CaKBAs₂O₈ (space group No. 9) was studied in ML-HSE06 hybrid DFT, where its predicted band gap equals 6.06 eV.

Within ML-r2SCAN with HSE06's shift, amorphous Zn55Ge24Ti21 oxide (remark: a learned potential made the glass; this method failed a lab check) is found to have a predicted Tauc bandgap Eg of 3.93 eV.

Within ML-r2SCAN meta-GGA, niobium-tin in contact with gallium nitride (101̄0) is found to have an interfacial energy of 1.11 J m⁻².

Within ML-r2SCAN+rVV10, Cu₆H₆AgClN₄O₄ (space group No. 2) is found to have a mh of 4.1 m0.

Within ML-r2SCAN with hybrid band edges, the a-Ti₀.₇Ga₀.₃O₁.₈₅/1L-MoS₂ insulator-semiconductor interface (remark: a learned potential made the glass; this method failed a lab check) is found to have a conduction band discontinuity (Ti₀.₇Ga₀.₃O₁.₈₅ relative to MoS₂) of 0.73 eV.

The (001) face of Cr₃TlS₅ (space group No. 12) was studied in an ML model of the study of adsorption in HSE06+D4 (starting from r2SCAN's structures), where its HSE06-D4 Ead of O equals 1.46 eV.

FeTlK₃F₆ (space group No. 15) was studied in ML-HSE06 hybrid DFT, where its clamped-ion dielectric permittivity ε(∞) equals 2.33.

Strontium replacing yttrium (SrY) in CuY₃GeSe₇ (space group No. 173) (defect formation energy minimized over growth conditions) was studied in ML-r2SCAN with HSE06 band edges (remark: further charges may be stable), where its formation energy for EF in the middle of the band gap equals 0.27 eV.

Within ML-r2SCAN+rVV10, glassy Ge₀.₅₈Al₀.₄₂O₁.₇₉ (remark: a learned potential made the glass) is found to have a mass per unit volume of 3.78 g/cm^3.

Within ML-r2SCAN meta-GGA, the (010) surface of Mn2GeO5 (space group Pbam) is found to have an IP of 6.60 eV.

a copper(100)/barium fluoride (110) junction was studied in ML-r2SCAN+rVV10 (remark: this method failed a lab check), where its work of separation W_sep equals 0.46 J m⁻².

Within ML-r2SCAN+rVV10, an AuSn₄(110)/RbDyO₂(0001) junction (remark: this method failed a lab check) is found to have a work of separation W_sep of 0.37 J m⁻².

Within ML-r2SCAN meta-GGA, the (10-11) surface of HfZn2 (space group P6222) is found to have a r²SCAN adsorption energy of N of -2.25 eV.

Pu4S7 (space group P-42m) was studied in ML-r2SCAN+rVV10, where its modulus of elasticity in shear equals 42.8 GPa.

C-terminated ditungsten carbide (110) with a bismuth(0001) overlayer was studied in ML-r2SCAN+rVV10 (remark: this method failed a lab check), where its work of separation W_sep equals 1.02 J m⁻².

The (013) face of Zn₂Au₃Cu₃ (space group No. 71) was studied in ML-r2SCAN meta-GGA, where its electron work function equals 4.72 eV.

Within ML-HSE06 hybrid DFT, SeS (space group No. 1) is found to have a predicted band gap of 2.09 eV.

Within ML-DD-RSH-CAM, beryllium on the tellurium site (BeTe) in BeMgTe₂ (space group No. 31) (remark: further charges may be stable) is found to have a (0/-1) acceptor level above the valence band of 2.00 eV.

glassy Bi₀.₇₁Ta₀.₂₉O₁.₇₉ was studied in ML-r2SCAN with HSE06's shift (remark: a learned potential made the glass; this method failed a lab check), where its predicted Tauc bandgap Eg equals 3.58 eV.

Within ML-HSE06 hybrid DFT, glassy silicon magnesium oxynitride (Si₀.₆Mg₀.₄O₁.₄₈₃N₀.₀₇₈) (remark: a learned potential made the glass) is found to have a predicted electronic gap counting tail states of 4.89 eV.

Within ML-HSE06 hybrid DFT, glassy S₀.₆₄Sb₀.₂₉Te₀.₀₇ (remark: a learned potential made the glass) is found to have a predicted electronic band gap ignoring tail states of 1.87 eV.

yttrium antimonide in contact with cadmium telluride (001) was studied in ML-r2SCAN with HSE06 band edges (remark: this method failed a lab check), where its Schottky barrier Φn equals 0.34 eV.

Within ML-r2SCAN meta-GGA, the Hf_Nb + Nb_Hf antisite pair in Nb₃HfS₂ (space group No. 51) (charge: 0) is found to have a total energy change on exchanging the positions of two nearby atoms of 0.37 eV.

Within ML-HSEsol, GaZnSe₂ (space group No. 36) is found to have a ΔHf of -0.70 eV per atom.

The (001) surface of BaSrAc2Sc2HfRu2As2O8 (space group I4mm) was studied in ML-r2SCAN meta-GGA, where its E_surf equals 0.91 J m⁻².

A neutral selenium vacancy defect (VSe) in Sn₂ThSe₄ (space group No. 13) (Se-rich) was studied in ML-HSE06+D3, where its E_form equals 2.72 eV.

WFe₂Cr₂F₁₂ (space group No. 9) was studied in ML-r2SCAN+U+rVV10, where its predicted band gap equals 1.84 eV.

glassy Si₀.₈₆As₀.₁₄ was studied in ML-r2SCAN meta-GGA (remark: a learned potential made the glass), where its zero-frequency dielectric constant equals 13.9.

Within ML-r2SCAN meta-GGA, NiSb2 on AlAs(001) is found to have an interfacial energy of 0.96 J m⁻².

Within ML-r2SCAN+rVV10 with HSE06 band edges, F vacancy in CH10BFN2O6P2 (space group Cmcm) (remark: further charges may be stable) is found to have a (0/-1) acceptor level above the valence band of 5.68 eV.

Ni2Rh2O5 (space group R-3m) was studied in ML-r2SCAN+U and HSE06, where its εs equals 10.2.

Within an ML model of the study of a defect (r2SCAN, against HSE06's band edges, with one trapped carrier's self-interaction removed), scandium replacing hafnium (ScHf) in Hf₂LuO₄N (space group No. 63) (remark: further charges may be stable) is found to have an E_f(defect) at EF = (EV + EC)/2 for the most favorable chemical potentials of 0.94 eV.